Estimated by a model fitted to DFT

Task: estimate the estimated r2SCAN+rVV10 result for P-31c Ti6O(0001) on Cmcm SrSn(010).
Answer: work of separation 1.57 J/m²

Task: estimate the estimated r2SCAN+rVV10 result for P63/mcm Hf5Ge3(10-10) on Fd-3m LaRh2(110).
Answer: work of separation 4.87 J/m²

Q: What does estimated r2SCAN+rVV10 give for Pt (111) grown on NdPt₂ (100)?
A: The work of separation is 3.85 J/m².

Q: What does estimated r2SCAN+rVV10 give for P21/c MoO2(100) on P6/mmm YCu5(0001)?
A: The work of separation is 2.22 J/m².

Task: estimate the estimated r2SCAN+rVV10 result for tetragonal MoO₂ (100) grown on MgTi₂O₅ (001) (remark: this method failed a lab check: work of separation).
Answer: work of separation 1.73 J/m²

Q: What does estimated r2SCAN+rVV10 give for the Cr (110)/GaN (112̄0) (wurtzite type) interface (remark: this method failed its lab check)?
A: The work of separation is 2.93 J/m².

Q: What does estimated r2SCAN+rVV10 give for Pnma Pt2Ge3(100) on I4/mmm Ba2ZrO4(110) (remark: this method failed a lab check: work of separation)?
A: The work of separation is 1.24 J/m².

Q: What does estimated r2SCAN+rVV10 give for RbErO₂ (0001) grown on AlSb (111)A?
A: The work of separation is 0.3 J/m².

Q: What does estimated r2SCAN+rVV10 give for LaSF (001) grown on ZnTe (100)?
A: The work of separation is 0.33 J/m².

Q: What does estimated r2SCAN+rVV10 give for ScB₂ (112̄0) grown on ScB₁₂ (110)?
A: The work of separation is 4.28 J/m².

Task: estimate the estimated r2SCAN+rVV10 result for I4/mmm Rb2HgO2(001) on R-3m KErS2(0001).
Answer: work of separation 0.51 J/m²

Task: estimate the estimated r2SCAN+rVV10 result for YGa₂ (0001) grown on LaPb₃ (100).
Answer: work of separation 2.18 J/m²